Estimates, from a fitted model

For each compound: ML-estimated atomic volume Ω [Å³]; ML-estimated Debye temperature θ_D [kelvin]
RuGdCuSrO₆ (Pc, #7) 12.17 400
Nb4PClO8 (P21/c) 14.34 420
Cu₄PbYb (F4̄3m, #216) 15.98 230
Zr2RhH5 8.84 420
SrBe2V2O8 11.91 490
CoZnF₄ 11.69 420
WPbO₃ 13.12 300
H₄SBC₆Cl₃N₂ 13.98 230